FeCo5In2N2 (space group I4/mmm); ML-r2SCAN; predicted bandgap energy 0.00 eV
Ni2Pt2Bi3 (space group P-4n2); ML-r²SCAN+rVV10; predicted bandgap energy 0.00 eV